* triclinic Hf₃V₆Zn₈Mo₂ (P-1): ML-r2SCAN bulk elastic modulus 133 GPa
* monoclinic Ca₂BiOsO₆ (C2/c): ML-r2SCAN bulk elastic modulus 130 GPa
* orthorhombic MgIn₂RuO₆ (Pmmn): ML-r2SCAN bulk elastic modulus 172 GPa
* monoclinic Na₆CuAg₃O₁₄ (P2₁): ML-r2SCAN+U bulk elastic modulus 51.1 GPa
* rhombohedral CaCo(BO₃)₂ (R-3): ML-r2SCAN bulk elastic modulus 141 GPa
* Si28C3N (I-43m): ML-r2SCAN bulk elastic modulus 108 GPa
* KLiMnO2 (C2/m): ML-r2SCAN+U bulk elastic modulus 59 GPa
* Pt2BrCl (R3m): ML-r2SCAN+rVV10 bulk elastic modulus 40.0 GPa
* trigonal Mg₃B₂I₁₂ (P-3): ML-r2SCAN+D4 bulk elastic modulus 10.3 GPa
* orthorhombic ScHfCr₄ (F222): ML-r2SCAN bulk elastic modulus 72 GPa
* SrSi4O9 (Ama2): ML-r2SCAN bulk elastic modulus 85 GPa
* BaIr4Se8 (C2/m): ML-r2SCAN bulk elastic modulus 90 GPa